However they are worded, all statements below give machine-learned estimates of the named method's results, not calculations or measurements. Some random noise has been added.

ML-estimated HSE06 E_bind (neutral defects, isolated defects minus complex) for a Ga_Ge-Pd_Ge pair in diamond-cubic germanium (Fd-3m, No. 227): 0.4 eV.
The ML-estimated HSE06 value of the pairing energy (neutral pair from neutral constituents, positive if bound) for Ni on Si's site next to Re on Ge's site in zinc-blende SiGe (F-43m, an ordered alloy) is 0.8 eV.
The entry for the (Zn_Si + Li_i) complex in elemental silicon-I records the ML-estimated HSE06 binding energy (positive if they attract) (between neutral defects) as about 1.5 eV.
What does ML-estimated HSE06 give for the pairing energy (positive = bound) for neutral defects of the Cr-Nb pair (Cr_i–Nb_Ge) in diamond-cubic germanium (Fd-3m)? 1.5 eV.
The table lists the ML-estimated HSE06 binding energy of the complex for neutral pair from neutral constituents (energy released on pairing) for the complex formed by the Zr interstitial and the Ni interstitial in α-germanium as 1.06 eV.
Our ML-estimated HSE06 estimate of the binding energy of the complex (neutral defects, positive means attraction) for Nb on Si's site next to interstitial Ag in zinc-blende SiGe (F-43m, an ordered alloy) is 2.3 eV.
The predicted binding energy of the added interstitial for a single W interstitial trapped by a single InV defect in diamond cubic silicon (Fd3̄m, cubic) (remark: all defects neutral), using ML-estimated HSE06, is 2.0 eV.
The ML-estimated HSE06 result for the total binding energy (neutral cluster relative to all its separate neutral parts, positive if bound) of a dopant-vacancy complex of composition SnBi2V in diamond cubic Si (Fd-3m) is about 4.3 eV.
ML-estimated HSE06 puts the interstitial trapping energy for the Mo_i defect held at a complex of one vacancy and three Zn on adjoining lattice sites in diamond cubic Si (remark: all defects neutral) at 2.06 eV.
The predicted interstitial trapping energy (energy before capture minus energy after, neutral charge states throughout) for Cr at an interstitial site attached to a vacancy with one Sb on neighbouring lattice sites in diamond cubic Si (Fd-3m), using ML-estimated HSE06, is 2.57 eV.
Our ML-estimated HSE06 estimate of the sequential binding energy (energy with which the preformed neutral cluster holds one further neutral interstitial) for one S atom in an interstitial position trapped by the dopant-decorated vacancy InV in diamond cubic Si (Fd-3m) is 4.8 eV.
The ML-estimated HSE06 number for the binding energy (positive if they attract) (between neutral defects) of a Cd–Se defect pair (CdSi–SeSi) in silicon (Si) is about 2.4 eV.
For reference, the ML-estimated HSE06 complex binding energy for neutral pair from neutral constituents (positive = bound) for the complex formed by germanium-site yttrium and silicon-site lithium in zinc-blende Si0.5Ge0.5 (ordered alloy phase) is about 3.5 eV.
If you need the incremental interstitial binding energy for the complex formed when one N atom in an interstitial position joins a vacancy decorated with three Te on adjacent substitutional sites in diamond-cubic Ge (Fd-3m) (remark: all defects neutral), ML-estimated HSE06 gives about 0.8 eV.
Evaluating the pairing energy (neutral pair from neutral constituents, positive = bound) for the (F_Ge + Nb_i) complex in zinc-blende Si0.5Ge0.5 (atomically ordered alloy) with ML-estimated HSE06 gives 2.22 eV.
